Estimated by a model fitted to DFT

{"formula": "Fm-3m LaBi(100) on Fm-3m CaF2(111)", "xc": "surrogate r²SCAN+rVV10", "remark": "this method failed a lab check: work of separation", "interfacial work of separation [J/m2]": 0.48}
{"formula": "I4/mmm NbGa3(101) on Fm-3m BaO(100)", "xc": "surrogate r²SCAN+rVV10", "remark": "this method failed a lab check: work of separation", "interfacial work of separation [J/m2]": 0.97}